These calculated values have been blurred a little, so none is exact

monoclinic HfO2, complex of titanium on the hafnium site and yttrium replacing a hafnium atom | approximate HSE06 | neutral-state association energy: 0.81 eV